Surrogate-model predictions

crystal & theory & remark & work of separation [J/m²] \\
\hline
P4/mmm MnPt(110) on Pnma Ir3Si4(100) & estimated r²SCAN+rVV10 & - & 3.46 \\
Cmc2$_1$ Bi$_2$SiO$_5$(100) on R$\bar{3}$m KLaO$_2$(10$\bar{1}$4) & estimated r²SCAN+rVV10 & - & 1.22 \\
R$\bar{3}$m Pt$_3$Te$_4$(0001) on P6$_3$/mcm Sc$_5$Si$_3$(0001) & estimated r²SCAN+rVV10 & - & 1.78 \\
Pm$\bar{3}$m ScPt(110) on R$\bar{3}$c GaBO$_3$(10$\bar{1}$1) & estimated r²SCAN+rVV10 & this method failed a lab check: work of separation & 1.85 \\
Fm$\bar{3}$m PtIn$_2$(110) on Cmcm BaPdS$_2$(110) & estimated r²SCAN+rVV10 & this method failed a lab check: work of separation & 0.71 \\
Ia$\bar{3}$ In$_2$O$_3$(110) on Pnma ScAlO$_3$(001) & estimated r²SCAN+rVV10 & - & 2 \\
Pm$\bar{3}$m Ti$_3$AlN(110) on F$\bar{4}$3m AlAs(100) & estimated r²SCAN+rVV10 & this method failed a lab check: work of separation & 3.34 \\
Ni(111) on TaSi2(11−21) (C40 structure) & estimated r²SCAN+rVV10 & this method has passed no lab check, and failed one on pairs that react & 4.46 \\